compound; space group; system; method; remark; result
P63/mmc MgMoN2(0001) on Fm-3m KBr(100); -; -; ML-r2SCAN+rVV10 with HSE06 band edges; -; valence band lineup (MgMoN₂ measured from KBr) 4.90 eV
AgBTeS; Cc; S monovacancy (V_S); ML-r2SCAN+rVV10 with HSE06 band edges; further charges may be stable; ε(0/-) − E_v 1.18 eV
Ba₂TmCu₃O₆; P4/mmm; -; ML-r2SCAN+U; -; ΔE_f -2.20 eV/atom
SrMg₁₄VO₁₆; Pmmm; -; ML-r2SCAN+U; without LO-TO splitting; highest optical phonon frequency at Γ 690 cm^-1
Cu with Tc in solid solution (450 K); -; -; ML-r2SCAN; -; free energy of grain boundary segregation -0.30 eV
junction between β-Al₁.₂₅In₀.₅Ga₀.₂₅O₃ and β-Ga₂O₃, coherently strained to (001)-oriented β-In₀.₅Ga₁.₅O₃; -; -; an ML model of a dielectric-dependent hybrid with spin–orbit coupling; this method failed a lab check; valence band lineup (β-Al₁.₂₅In₀.₅Ga₀.₂₅O₃ measured from β-Ga₂O₃) -0.23 eV
Fm-3m LiF(100) on P-4m2 Si3Ge(112) [diamond structure (110)]; -; -; ML-r2SCAN+rVV10; this method failed a lab check; work of separation per unit area 0.29 J m⁻²
ordered Cd₀.₅Zn₀.₅S; P4̄m2; Zn diffusion via vacancies, ion charge: 2, path: the easiest; ML-HSE06 on a learned potential's paths; -; diffusion energy barrier 1.39 eV
CaMnO2; Fd-3m; -; ML-r2SCAN+U; -; CBM effective mass 0.40 mₑ
HfTi₂Sn₃O₁₂(101); P1̄; -; ML-r2SCAN; -; surface formation energy 1.25 J m⁻²
zinc-blende BeTe(110)/orthorhombic BaPdS₂(110) stack; -; -; ML-r2SCAN+rVV10 with HSE06 band edges; -; valence band lineup (BeTe measured from BaPdS₂) 0.24 eV
EuGa₂Se₂S₂; Pmn2₁; -; ML-r2SCAN+rVV10; -; hole effective mass 34 mₑ
Pd4ZnMg; F-43m; neutral Mg vacancy, Mg-rich; ML-r2SCAN; -; defect formation enthalpy ΔH_f 2.76 eV
Ca₁₂Zr₂Zn₁₀Cu₂Si; R3m; -; ML-r2SCAN; -; ΔE_f -0.20 eV/atom
Ba0.5Sr0.5HfO3/La0.5Bi0.5In0.5Y0.5O3 on Sr0.5Pb0.5SnO3(001); -; -; an ML model of a dielectric-dependent hybrid with spin–orbit coupling; this method failed a lab check; conduction band lineup (La₀.₅Bi₀.₅In₀.₅Y₀.₅O₃ measured from Ba₀.₅Sr₀.₅HfO₃) -0.65 eV
CaLa2Se4; Imma; -; ML-HSE06; -; ε_∞ 5.71
bilayer Ge; -; -; ML-r2SCAN+rVV10; this method failed a lab check; separation energy per unit area 0.350 J m⁻²
amorphous Al28Zn26Ga25Sn21 oxide; -; -; ML-r2SCAN+rVV10; a learned potential made the glass; energy of formation ΔE_f -2.18 eV/atom
RaGd₂O₄; Pnma; Gd–Ra antisite pair, charge: 0; ML-r2SCAN; -; E_f (close antisite pair) 1.79 eV
junction between InₓGa₁₋ₓP (x = 0.125) and In₀.₁₈₇₅Al₀.₈₁₂₅As₀.₆₂₅P₀.₃₇₅, coherently strained to (001)-oriented GaAs; -; -; ML-HSE06 with spin–orbit coupling; this method failed a lab check; conduction band lineup (In₀.₁₈₇₅Al₀.₈₁₂₅As₀.₆₂₅P₀.₃₇₅ measured from In₀.₁₂₅Ga₀.₈₇₅P) -0.04 eV
cubic Y₂O₃(110)/monoclinic MgV₂O₆(001) stack; -; -; ML-r2SCAN+rVV10 with HSE06 band edges; -; valence band lineup (Y₂O₃ measured from MgV₂O₆) 0.18 eV
cubic K₂SnCl₆(100) on hexagonal CdS(112̄0); -; -; ML-r2SCAN+rVV10; this method failed a lab check; work of separation per unit area 0.24 J m⁻²
BaZnGa; C2/m; -; ML-r2SCAN; -; shear modulus of elasticity 16.2 GPa
BeZrO₃; R3c; -; ML-r2SCAN; -; clamped-ion permittivity ε_∞ computed with the r2SCAN functional 4.24
single-layer WSSe (S side down) supported on Mo(111); -; -; ML-r2SCAN+rVV10; -; unrelaxed work of adhesion 1.84 J m⁻²
Ba₆Mg₃Si₄Ge₂O₂₁; C2/c; -; ML-r2SCAN+rVV10; -; CBM effective mass 0.47 mₑ
RbLaSiS₄; P6₃/m; -; ML-r2SCAN+rVV10; -; hole effective mass 1.77 mₑ
cubic AgBr(111)/tetragonal Pb₂ZrTiO₆(110) [perovskite (100)] stack; -; -; ML-r2SCAN+rVV10 with HSE06 band edges; -; valence band lineup (AgBr measured from Pb₂ZrTiO₆) 0.48 eV
Cu₃Re in contact with SiO₂; -; -; ML-r2SCAN; "a learned potential made the glass; this method failed a lab check"; effective gate work function φ_m,eff 4.02 eV
TiO(CO₃); Pnma; -; ML-r2SCAN+rVV10; -; hole effective mass 2.79 mₑ
ZrFe₄In; F4̄3m; neutral Zr monovacancy (V_Zr), zirconium chemical potential at its upper limit; ML-r2SCAN; -; defect formation enthalpy ΔH_f 3.18 eV
AgMg₂GaS₄; I4̄2m; neutral Ga monovacancy (V_Ga), gallium chemical potential at its upper limit; ML-r2SCAN; -; defect formation enthalpy ΔH_f 5.50 eV